Surrogate-model predictions

1. polar orthorhombic HfO2, nearest-neighbour configuration of the Fe_Hf substitutional defect and Y substituting for Hf: surrogate HSE06 energy released by the reaction Fe_Hf(+1) + Y_Hf(-1) → Fe_Hf–Y_Hf(0) 0.33 eV
2. MgO in Fm-3m, Cr interstitial adjacent to the I-on-O substitution: ML-HSE06 binding energy of the complex formed via I_O(-1) + Cr_i(0) → I_O–Cr_i(-1) 0.81 eV
3. 2H-AlN, Lu on Al's site next to Mg on Al's site: surrogate HSE06 binding energy associated with Lu_Al(0) + Mg_Al(0) → Lu_Al–Mg_Al(0) 0.14 eV
4. c-Si, one Ni atom in an interstitial position in the first coordination shell of interstitial Ni: ML-predicted HSE06 binding energy (attraction positive) for Ni_i(0) + Ni_i(0) → Ni_i–Ni_i(0) 0.12 eV
5. beta-Ga2O3 in C2/m, one Cr atom in an interstitial position adjacent to a single Ge atom replacing Ga: ML-estimated HSE06 binding energy with pair and constituents neutral 0.11 eV
6. rutile GeO2, Mg on the Ge site beside Ga in place of one Ge atom: ML-estimated HSE06 defect-pair binding energy for Ga_Ge(-1) + Mg_Ge(-1) → Ga_Ge–Mg_Ge(-2) -0.15 eV
7. bulk 2H-WS2, first-neighbour pair formed by Re at a site normally held by W and substitutional Y on the W site: ML-estimated HSE06 binding energy of the 0 complex 0.63 eV
8. zinc-blende CdTe in F-43m, Br on Te's site next to Cl on Te's site: estimated HSE06 reaction energy gain for Br_Te(+1) + Cl_Te(+1) + 2 e⁻ → Br_Te–Cl_Te(0) 0.1 eV